Predictions of a model fitted to DFT for real and hypothetical materials (not calculations).

ML-r²SCAN+U run on Nd4MgNiO8 (space group P42/ncm) finished: mean vibrational frequency = 295 cm⁻¹
ML-r²SCAN+rVV10 run on BaCaS2 (space group R-3m) finished: mean vibrational frequency = 164 cm⁻¹
ML-r²SCAN+U run on FeGe(LaO3)2 (space group Cmcm) finished: mean vibrational frequency = 315 cm⁻¹
ML-r²SCAN run on CsRbSb8F26 (space group C2) finished: mean vibrational frequency = 230 cm⁻¹
ML-r²SCAN run on MgNb2O6 (space group Pbam) finished: mean vibrational frequency = 387 cm⁻¹
ML-r²SCAN+rVV10 run on TiSb3S8 (space group R-3m) finished: mean vibrational frequency = 196 cm⁻¹
ML-r²SCAN run on BaRaTe2Pd2O12 (space group P-6c2) finished: mean vibrational frequency = 372 cm⁻¹
ML-r²SCAN+rVV10 run on Ba2Th3S8 (space group C2/m) finished: mean vibrational frequency = 168 cm⁻¹
ML-r²SCAN run on ZnCd4O5 (space group I-4) finished: mean vibrational frequency = 266 cm⁻¹
ML-r²SCAN run on Sr6LuLa(BO3)6 (space group R-3) finished: mean vibrational frequency = 456 cm⁻¹
ML-r²SCAN run on MgCdZnO3 (space group Cc) finished: mean vibrational frequency = 326 cm⁻¹
ML-r²SCAN+rVV10 run on Sr3VS5 (space group Pnma) finished: mean vibrational frequency = 186 cm⁻¹
ML-r²SCAN+U+rVV10 run on FeF3 (space group R-3) finished: mean vibrational frequency = 298 cm⁻¹
ML-r²SCAN run on Be2SbFeAs4 (space group I-4) finished: mean vibrational frequency = 244 cm⁻¹
ML-r²SCAN+U run on CaSnSbAsO6 (space group C2221) finished: mean vibrational frequency = 328 cm⁻¹
ML-r²SCAN run on W3Co3C (space group Fd-3m) finished: mean vibrational frequency = 235 cm⁻¹
ML-r²SCAN run on YFe3(BO3)4 (space group R32) finished: mean vibrational frequency = 528 cm⁻¹
ML-r²SCAN run on Ag3BiCd2O6 (space group C2/m) finished: mean vibrational frequency = 261 cm⁻¹
ML-r²SCAN run on Sc2V6P2O21 (space group P-6m2) finished: mean vibrational frequency = 437 cm⁻¹
ML-r²SCAN run on MgGa2Mn2O7 (space group R32) finished: mean vibrational frequency = 381 cm⁻¹
ML-r²SCAN+rVV10 run on Li3RuBr6 (space group P-31c) finished: mean vibrational frequency = 153 cm⁻¹
ML-r²SCAN run on Fe7Rh (space group Im-3m) finished: mean vibrational frequency = 213 cm⁻¹
ML-r²SCAN+rVV10 run on K3BSe3 (space group C2/c) finished: mean vibrational frequency = 174 cm⁻¹
ML-r²SCAN run on Nd(HCO2)3 (space group R3m) finished: mean vibrational frequency = 839 cm⁻¹